crystal	symmetry	system	functional	specific surface energy [J/m^2]
indium gallium arsenide (InGa₇As₈)	F4̄3m	(100) face	ML-r²SCAN+rVV10	1.0
B2 YbIn	-	(100) face	ML-r²SCAN	1.1
Si5Ga7	I4mm	(110) surface	ML-r²SCAN	0.8
intermetallic Sc₄In₁₆Ni₃Pd	P6̄2m	(112̄0) face	ML-r²SCAN+rVV10	1.0
Hf1 Mn3 P4 S12	C2/m	(110) face	ML-r²SCAN+rVV10	0.3
Cu1 S5 Se3 Ta6	P6̄	(0001) face	ML-r²SCAN+rVV10	1.0
tantalum ruthenium germanide (Ta₁₁RuGe₂₄)	C2	(201̄) face	ML-GGA-PBEsol	1.6
intermetallic YIr	Cmcm	(010) face	ML-r²SCAN	1.1